In place of calculations or measurements, all entries below give a machine-learned model's estimate of what the named method would yield. Some random noise has been added.

Note on the Al_Si substitutional defect at the interface between Ti (hcp) and Si(100) (remark: an idealized interface): dopant segregation energy with ML-r²SCAN is about -1.58 eV.
The ML-r²SCAN result for the interface segregation energy (referenced to the dopant inside the semiconductor, negative if the best interface site attracts it) of one Bi atom in place of a host Si atom at the buried interface of Zr2Cu-covered Si(111) (remark: an idealized interface) is -1.2 eV.
What does ML-r²SCAN give for the interface segregation energy (lowest-energy interface site minus semiconductor bulk site) of interstitial vanadium where GdSi2 (ThSi2 type) meets Ge(100) (remark: an idealized interface)? about -3.11 eV.
Estimated dopant segregation energy (positive if the dopant prefers the semiconductor interior to every interface site) for the Ga-on-Si substitution at the Si(110) face beneath a layer of Cr3Ga (remark: an idealized interface) (ML-r²SCAN): -0.72 eV.
The short answer is that the ML-r²SCAN best-site segregation energy (interface minus semiconductor interior) for the Co interstitial at the plane of contact between Nb3Ir and Si(111) (remark: an idealized interface) is about -1.84 eV.
If ML-r²SCAN is used for a single Te atom replacing Si sitting between the Nb film and the Si(100) surface (remark: an idealized interface), the resulting segregation energy (best interface site versus semiconductor bulk, negative values favour pile-up) is -2.1 eV.
The ML-r²SCAN functional places the interfacial dopant segregation energy for WSi2 on Ge(110) with interstitial Fe at the interface (remark: an idealized interface) at -3.1 eV.
For reference, the ML-r²SCAN energy of segregation (dopant at the optimal interface site minus dopant in the semiconductor) for a single B atom replacing Si in the interfacial region of RhSn2/Si(100) (remark: an idealized interface) is -0.9 eV.
